Predictions of a model fitted to DFT for materials that may not exist (not calculations):

ML-r2SCAN+rVV10 with HSE06 band edges gives As(0001)/single-layer h-BN (remark: this method failed a lab check) an electron Schottky barrier of 3.28 eV.